| crystal | space group | case | functional | remark | result |
|---|---|---|---|---|---|
| alphaII-VO(PO<sub>4</sub>) | - | Li<sub>i</sub>, in the growth that favours it most | ML-r2SCAN+rVV10 with HSE06 band edges | further charges may be stable | formation energy with the Fermi level at midgap -0.18 eV |
| rhombohedral lithium rhodium fluoride (Li<sub>3</sub>RhF<sub>6</sub>) | R-3, No. 148 | Ir<sub>Rh</sub>, in the growth that favours it most | ML-r2SCAN with HSE06 band edges | further charges may be stable | formation energy with the Fermi level at midgap 0.53 eV |
| rhombohedral CdInAsS | R3m, No. 160 | Y<sub>Cd</sub>, in the growth that favours it most | ML-r2SCAN+rVV10 with HSE06 band edges | further charges may be stable | formation energy with the Fermi level at midgap 1.06 eV |
| Sc3IrO6 | R-3 | Mg on Ir's site | an ML model of the study of a defect (r2SCAN, against HSE06's band edges, with one trapped carrier's self-interaction removed) | further charges may be stable | formation energy of the defect with the Fermi level at mid-gap, under growth conditions that favour it -1.67 eV |
| AgCu2AsS4 | I-42m | interstitial H, in the growth that favours it most | ML-r2SCAN with HSE06 band edges | further charges may be stable | formation energy with the Fermi level at midgap 1.48 eV |
| monoclinic ordered Al<sub>0.75</sub>In<sub>0.25</sub>As | P2<sub>1</sub>/c, No. 14 | As<sub>Al</sub>, in the growth that favours it most | ML-r2SCAN+rVV10 with HSE06 band edges | further charges may be stable | formation energy with the Fermi level at midgap 1.51 eV |
| tetragonal barium zirconium vanadium oxide (BaZrV<sub>2</sub>O<sub>8</sub>) | I-4m2, No. 119 | Va<sub>V</sub>, in the growth that favours it most | ML-r2SCAN with HSE06 band edges | further charges may be stable | formation energy with the Fermi level at midgap 5.85 eV |
| orthorhombic BaAg<sub>2</sub>SiTe<sub>4</sub> | I222, No. 23 | F<sub>i</sub> | an ML model of the study of a defect (r2SCAN+rVV10, against HSE06's band edges) | further charges may be stable | formation energy of the defect with the Fermi level at mid-gap, under growth conditions that favour it 0.59 eV |
| monoclinic Rb<sub>2</sub>Cd<sub>2</sub>PoO<sub>6</sub> | C2/m, No. 12 | Po<sub>i</sub>, in the growth that favours it most | ML-r2SCAN with HSE06 band edges | further charges may be stable | formation energy with the Fermi level at midgap 2.12 eV |
| hexagonal aluminum gallium oxide (AlGaO<sub>3</sub>) | P6<sub>3</sub>/mmc, No. 194 | Ru<sub>Ga</sub>, in the growth that favours it most | ML-r2SCAN with HSE06 band edges | further charges may be stable | formation energy with the Fermi level at midgap 0.83 eV |
| orthorhombic Rb<sub>2</sub>Si<sub>2</sub>S<sub>5</sub> | Aea2, No. 41 | Ni<sub>S</sub> | an ML model of the study of a defect (r2SCAN, against HSE06's band edges) | further charges may be stable | formation energy of the defect with the Fermi level at mid-gap, under growth conditions that favour it 2.12 eV |
| monoclinic Ge<sub>2</sub>(CO<sub>3</sub>)<sub>2</sub>(CO<sub>4</sub>) | C2/c, No. 15 | As<sub>Ge</sub> | an ML model of the study of a defect (r2SCAN, against HSE06's band edges) | further charges may be stable | formation energy of the defect with the Fermi level at mid-gap, under growth conditions that favour it 1.08 eV |